Cd$_{4}$SnGeSe$_{8}$ (space group Pm) / ML-HSE06 / estimated band gap E$_{g}$ 1.23 eV
K$_{2}$CuBr$_{2}$Cl$_{2}$ (space group Cmce) / ML-r2SCAN+U+rVV10 / estimated band gap E$_{g}$ 1.29 eV